{"compound": "SrPd2P2", "space_group": "P63/mmc, #194", "system": "strontium vacancy hopping, path: the easiest", "method": "ML-r2SCAN+rVV10 on a learned potential's paths", "migration energy [eV]": 2.17}
{"compound": "MgZn7O8", "space_group": "P3m1, #156", "system": "substitutional lithium impurity at the magnesium site (Li_Mg)", "method": "ML-r2SCAN with HSE06 band edges", "remark": "further charges may be stable", "(0/-1) charge transition level above the VBM [eV]": 0.52}
{"compound": "CrSnNbO6", "space_group": "P42nm, #102", "method": "ML-r²SCAN", "predicted band gap E_g [eV]": 1.93}
{"compound": "Ta7MnVSi8Mo7", "space_group": "Fmmm, #69", "method": "ML-r²SCAN", "incompressibility [GPa]": 233}
{"compound": "lanthanum gallate (100) covered by palladium(001)", "method": "ML-r2SCAN+rVV10", "remark": "this method failed a lab check", "work of interfacial separation per unit area [J/m²]": 1.50}
{"compound": "β-AlGa0.5In0.5O3/β-AlGa0.75In0.25O3 heterostructure grown on β-Al2O3(001)", "method": "an ML model of a dielectric-dependent hybrid + SOC", "remark": "this method failed a lab check", "ΔE_c (β-AlIn0.25Ga0.75O3 relative to β-AlIn0.5Ga0.5O3) [eV]": 0.53}
{"compound": "Cs2Ac2PaSe6", "space_group": "C2/m, #12", "method": "ML-r2SCAN and r2SCAN+rVV10", "static relative permittivity": 10.3}
{"compound": "a-ZrO2/crystalline TaWFe2 interface, interfacial oxygen 7 nm⁻²", "method": "ML-r²SCAN", "remark": "a learned potential made the glass; this method failed a lab check", "eWF [eV]": 4.28}
{"compound": "distrontium stannate (Sr2SnO4)", "space_group": "Cmce, #64", "system": "substitutional gadolinium impurity at the strontium site (Gd_Sr), in the growth that favours it most", "method": "ML-r2SCAN with HSE06 band edges", "remark": "further charges may be stable", "formation energy ΔE_f with the Fermi level at the center of the bandgap [eV]": -0.56}
{"compound": "NbGa", "space_group": "P4/mmm, #123", "system": "(100) slab", "method": "ML-r²SCAN", "work function Φ [eV]": 4.19}
{"compound": "LiCuCO3", "space_group": "P21/c", "system": "N on O's site, in the growth that favours it most", "method": "ML-r2SCAN with HSE06 band edges", "remark": "further charges may be stable", "formation energy ΔE_f with the Fermi level at the center of the bandgap [eV]": 1.72}
{"compound": "CsCrP2Se6S", "space_group": "C2", "method": "ML-r2SCAN+rVV10", "CBM effective mass [m_e]": 2.34}